These calculated values have been blurred a little, so none is exact

Q: What does approximate HSE06 give for substitutional Ta on the Hf sublattice beside N replacing an O atom in o-HfO2 (Pca21) (remark: some electrons of N_O–Ta_Hf(-3) may be the host's own)?
A: The transition level above valence band (-1/-3) is 5.57 eV.